Properties predicted by machine learning for real and hypothetical materials (not first-principles results).

compound  symmetry  theory  result
monoclinic Ba₁₂As₃N₅  #15  ML-r²SCAN  hole mass 1.46 m₀
monoclinic Tl₂MgF₈  #12  ML-r²SCAN  hole mass 5.3 m₀
MgRhF5  C2/c  ML-r²SCAN  hole mass 5.8 m₀
C16H11N3O2  P-1  ML-r²SCAN+rVV10  hole mass 7.8 m₀
triclinic ordered KRb₂Mg₁.₅Cd₁.₅Bi₂As  #2  ML-r²SCAN+rVV10  hole mass 0.72 m₀
monoclinic RbZnBP₂O₈  #5  ML-r²SCAN  hole mass 10.3 m₀
triclinic C₈H₆BrN  #2  ML-r²SCAN+rVV10  hole mass 5.8 m₀
triclinic Rb₂AgMn₃F₁₂  #2  ML-r²SCAN+U  hole mass 4.3 m₀
monoclinic ThSe₂Br₂  #12  ML-r²SCAN+rVV10  hole mass 2.14 m₀
Ag2HgSnTeS3  P1  ML-r²SCAN+rVV10  hole mass 0.78 m₀
AgMgSbSe3  P212121  ML-r²SCAN+rVV10  hole mass 1.40 m₀
triclinic Y₃Al₂₀Bi₉Se₃₆S₁₂  #1  ML-r²SCAN  hole mass 4.2 m₀
orthorhombic Ba₃Y₄Ge₃Au₆Se₁₃S₅  #46  ML-HSE06 with spin-orbit coupling where it matters, averaged at 300 K, over all directions  avg. mh* at the HSE06 level 0.74 m₀
orthorhombic RhGaSe  #29  ML-r²SCAN  hole mass 0.53 m₀
MgCoF5  C2/c  ML-r²SCAN+U  hole mass 10.1 m₀
KAgLa2Br8  P2/m  ML-r²SCAN+rVV10  hole mass 4.2 m₀